Approximate values from a learned model for possibly hypothetical materials (not first-principles results)

1. CaMg3Ta2Al2N8 (P21212, No. 18): ML-DFT (r2SCAN) formation energy per atom -1.34 eV per atom
2. BaSr3SbPdRh2 (P21/m, No. 11): ML-DFT (r2SCAN) (remark: without LO-TO splitting) ω_max(Γ) 204 cm-1
3. Ca5Al2Ti3O14 (P212121, No. 19): ML-DFT (r2SCAN) high-frequency dielectric constant ε∞ 4.39
4. a-As5Ge17Si21Te57: ML-r2SCAN+D3 (remark: a learned potential made the glass) estimated Eg excluding tail states 1.15 eV
5. amorphous Ge22Sb6Te72: ML-r2SCAN+D3 (remark: a learned potential made the glass) formation energy per atom 0.06 eV per atom
6. K2Bi2Zr3O10 (Aea2, No. 41): ML-r2SCAN+rVV10 estimated bandgap energy 3.50 eV
7. (010) C4H14MnMo8O6 surface (P-1, No. 2), from the bulk band edges: ML-r2SCAN+rVV10 ionization potential 4.13 eV
8. KSb0.5Ta0.5O3/La0.5Bi0.5In0.5Lu0.5O3 heterojunction on LaScO3(001): an ML model of a dielectric-dependent hybrid with spin–orbit coupling (remark: this method failed a lab check) valence-band edge of the first layer above that of the second layer -1.16 eV
9. Co5SAl6 (Cmmm, No. 65): ML-DFT (r2SCAN) compression modulus 149 GPa
10. AuIn2 contact on β-Ga2O3(001): ML-DFT (r2SCAN) energy per unit interface area 1.27 J m-2
11. CaTiO3(001) contacted by FeAl3Si2(100): ML-r2SCAN+rVV10 with HSE06 band edges (remark: this method failed a lab check) n-type barrier height 0.10 eV
12. amorphous Hf0.8In0.2O1.9 on 4H-SiC: ML-r2SCAN with hybrid band edges (remark: a learned potential made the glass; this method failed a lab check) conduction-band edge of the insulator above that of the semiconductor -0.03 eV
13. Mn6Zn5Ga (P-6m2, No. 187): ML-DFT (r2SCAN) compression modulus 89 GPa
14. (001) Mg2SO5 surface (C2/m, No. 12): ML-DFT (r2SCAN) ionization potential 7.77 eV
15. GaAsO4(01-12) contacted by Zr(10-10): ML-r2SCAN+rVV10 with HSE06 band edges (remark: this method failed a lab check) n-type barrier height 0.41 eV
16. Lu4Mg10Bi2Te9S4 (P-1): ML-r2SCAN+rVV10 shear modulus of elasticity 27.4 GPa